Task: estimate the ML-r²SCAN result for the (11-20) surface of HoAl6Co3Pd (P3m1).
Answer: work function 4.37 eV